compound; symmetry; method; ħω_p,min [eV]
RuRh2Ga4; No. 139; ML-r²SCAN; 3.97
Ca2Ni4SiP3; No. 99; ML-r²SCAN; 4.19
Mg5Al6V5Ga4; No. 189; ML-r²SCAN; 1.40
TiLa; Cmcm; ML-r²SCAN; 2.15